Surrogate-model predictions

crystal, method, remark, result
Fe(110)/LiNbO₃(112̄0) (lithium niobate structure), surrogate r2SCAN+rVV10, this method failed a lab check: a work of adhesion's change between two substrates, separation work 1.5 J/m2
V₃Ge(111) (Pm3̄n) deposited on MgPd(110) (Pm3̄m), surrogate r2SCAN+rVV10, -, ideal work of separation (W_sep) 2.79 J/m2
Li₂AgSb(110) (F4̄3m) deposited on AlInP₂(100) (P4̄m2) [zincblende (110)], surrogate r2SCAN+rVV10, -, ideal work of separation (W_sep) 0.83 J/m2
CrSb(0001) (P6₃/mmc) deposited on PdGa(111) (P2₁3), surrogate r2SCAN+rVV10, -, ideal work of separation (W_sep) 2.67 J/m2
Fm-3m ScSe(100) on Fm-3m Cu(111), surrogate r2SCAN+rVV10, -, ideal work of separation (W_sep) 1.57 J/m2
ZrO₂(111̄) (P2₁/c) deposited on Si₂CN₄(100) (Aea2), surrogate r2SCAN+rVV10, -, ideal work of separation (W_sep) 1.41 J/m2
Si₃N₄(101̄0) (P31c) deposited on LaGaO₃(001) (Pnma), surrogate r2SCAN+rVV10, -, ideal work of separation (W_sep) 2.96 J/m2
C(0001) (P6₃/mmc) deposited on Cu₂CdSiTe₄(001) (I4̄2m), surrogate r2SCAN+rVV10, this method failed a lab check: work of separation, ideal work of separation (W_sep) 0.28 J/m2
NbIr₃(100) (Pm3̄m) deposited on NbSi₂(101̄0) (P6₂22), surrogate r2SCAN+rVV10, -, ideal work of separation (W_sep) 5.16 J/m2
MgGeN₂(010) (Pna2₁) deposited on Cu₂ZnSnS₄(100) (I4̄), surrogate r2SCAN+rVV10, -, ideal work of separation (W_sep) 1.11 J/m2
I4/mcm Ir3Si(001) on P213 RhSi(100), surrogate r2SCAN+rVV10, -, ideal work of separation (W_sep) 4.18 J/m2
PdAs₂(100) (Pa3̄) deposited on HfGe₂(010) (Cmcm), surrogate r2SCAN+rVV10, -, ideal work of separation (W_sep) 2.24 J/m2
PtTe₂(0001) (P3̄m1) deposited on ZrTe₂(0001) (P3̄m1), surrogate r2SCAN+rVV10, -, ideal work of separation (W_sep) 0.41 J/m2
Gd₂BiO₂(001) (I4/mmm) deposited on ZnIn₂Te₄(100) (I4̄), surrogate r2SCAN+rVV10, this method failed a lab check: work of separation, ideal work of separation (W_sep) 1.72 J/m2
ScNi₂(100) (Fd3̄m) deposited on YAg(100) (Pm3̄m), surrogate r2SCAN+rVV10, -, ideal work of separation (W_sep) 3.1 J/m2
Fm-3m ScSe(100) on Fm-3m CaO(100), surrogate r2SCAN+rVV10, this method failed a lab check: work of separation, ideal work of separation (W_sep) 0.54 J/m2
FePt(001) (P4/mmm) deposited on CoGe₂(110) (Cmce), surrogate r2SCAN+rVV10, -, ideal work of separation (W_sep) 4.12 J/m2
In(110) (I4/mmm) deposited on SiSe₂(010) (Ibam), surrogate r2SCAN+rVV10, this method failed a lab check: work of separation, ideal work of separation (W_sep) 0.25 J/m2
Re(0001) (P6₃/mmc) deposited on Os(101̄1) (P6₃/mmc), surrogate r2SCAN+rVV10, -, ideal work of separation (W_sep) 6.83 J/m2
Fe₃Al₂Si₄(001) (Cmcm) deposited on Na₂PtO₂(011) (Immm), surrogate r2SCAN+rVV10, this method failed a lab check: work of separation, ideal work of separation (W_sep) 1.2 J/m2
Cu₃Al(001) (Pmmn) deposited on Mg(0001) (P6₃/mmc), surrogate r2SCAN+rVV10, -, ideal work of separation (W_sep) 2.1 J/m2
BaNb₇O₉(001) (P4/mmm) deposited on Ba₃MgNb₂O₉(011̄1) (P3̄m1), surrogate r2SCAN+rVV10, this method failed a lab check: work of separation, ideal work of separation (W_sep) 2.75 J/m2
Y₅Ge₃(0001) (P6₃/mcm) deposited on GaGeTe(0001) (R3̄m), surrogate r2SCAN+rVV10, this method failed a lab check: work of separation, ideal work of separation (W_sep) 0.99 J/m2
Im-3m Na(100) on I4/mmm TiGa3(112), surrogate r2SCAN+rVV10, -, ideal work of separation (W_sep) 0.96 J/m2